Rough figures, taken from calculations and perturbed at random.

Within approximate r2SCAN+rVV10 with HSE06 band edges, the n-type Schottky barrier for Pm-3m LaPd3(110) on I4/mmm Ca2ZnN2(001) (remark: this method failed a lab check: a barrier's change between two metals on one substrate) comes to about -0.4 eV.
The approximate HSE prediction for the E_bind for neutral pair from neutral constituents (energy cost of separating the pair) of N on O's site next to Ti on Hf's site in HfSiO4 (I41/amd) is about 0.04 eV.
The impurity energy at the interface relative to the Si interior obtained with approximate r²SCAN for an interfacial Mg_Ge or Mg_Si defect in the Si0.5Ge0.5/Si(111) heterostructure (0.65×10¹⁴ cm⁻²) (remark: the alloy is an ordered stand-in) is about -0.49 eV.
The approximate HSE functional places the E_bind for Fermi energy at mid-gap (energy cost of separating the pair) for the N_{P}–N_{P} center in In1 P1 at about -0.28 eV.
Note that the approximate r²SCAN Em along [0 1 0] for P migration by the interstitial mechanism in YF3 (Pnma, orthorhombic, charge +5) (remark: 1 of the search's elastic bands or relaxations gave no result, which could hide a lower path) is about 3.11 eV.
